Machine-learning estimates, not calculations

At the ML-predicted HSE06 level, the +1 state of N_P–V_P pair in GaP [F-43m] (zinc-blende) shows a hopping barrier for long-range diffusion of 2.79 eV.
At the surrogate HSE06 level, diffusing I interstitials in charge state +1 in SiC (4H) shows an activation energy for migration of 1.83 eV.